- ordered W<sub>0.5</sub>Mo<sub>0.5</sub>S<sub>2</sub> (Amm2), F on the S site (F<sub>S</sub>): ML-r2SCAN+rVV10 with HSE06 band edges (remark: further charges may be stable) (0/-) level relative to the valence band maximum 1.40 eV
- Al<sub>x</sub>Ga<sub>1−x</sub>As (x = 0.625)/CdS interface, strained to GaAs (001): ML-HSE06 + SOC (remark: this method failed a lab check) conduction band lineup (CdS measured from Al<sub>0.625</sub>Ga<sub>0.375</sub>As) -1.05 eV
- LaMg<sub>5</sub>Ni (Cmcm): ML-r2SCAN meta-GGA estimated bandgap energy 0.00 eV
- ordered Hf<sub>0.25</sub>Zr<sub>0.75</sub>O<sub>2</sub> (P-1), neutral vacancy on the O sublattice (V<sub>O</sub>), O-rich regime: ML-r2SCAN meta-GGA formation energy E<sub>f</sub> 6.49 eV
- GaSb/In<sub>x</sub>Al<sub>1−x</sub>P (x = 0.0625) interface, strained to GaAs (001): ML-HSE06 + SOC (remark: this method failed a lab check) conduction band lineup (In<sub>0.0625</sub>Al<sub>0.9375</sub>P measured from GaSb) -0.37 eV
- CsNaO<sub>3</sub>Si (Pna2<sub>1</sub>): ML-r2SCAN meta-GGA electron effective mass 0.44 m0
- BaRuSi (Cmcm), (010) surface: ML-r2SCAN meta-GGA surface energy σ 0.23 J/m^2
- Ge<sub>2</sub>Mo<sub>3</sub>O<sub>18</sub>Sn<sub>4</sub> (P-1): ML-r2SCAN+U and HSE06 ε<sub>inf</sub> 4.91
- Mg<sub>3</sub>O<sub>5</sub>Ta (P3): ML-r2SCAN meta-GGA shear modulus 87 GPa
- FeB<sub>4</sub> on top of Cd<sub>2</sub>SeTe(001): ML-r2SCAN meta-GGA interfacial energy 1.88 J/m^2
- Hg<sub>0.625</sub>Zn<sub>0.375</sub>S<sub>0.8125</sub>Te<sub>0.1875</sub>/ZnTe interface, strained to Zn<sub>0.0625</sub>Cd<sub>0.9375</sub>S (110): ML-HSE06 + SOC (remark: this method failed a lab check) conduction band lineup (ZnTe measured from Hg<sub>0.625</sub>Zn<sub>0.375</sub>S<sub>0.8125</sub>Te<sub>0.1875</sub>) 1.60 eV
- InGeSb (P4/nmm), (001) surface: an ML model of the study of adsorption in HSE06+D4 (starting from r2SCAN's structures) F* adsorption energy ΔE<sub>ads</sub> (hybrid DFT, HSE06+D4) -0.27 eV